Fm3̄m Ag(110) on an I4̄2d CaGeN₂(001) substrate; ML-r2SCAN+rVV10 (remark: this method failed a lab check); work of separation 1.49 J m⁻²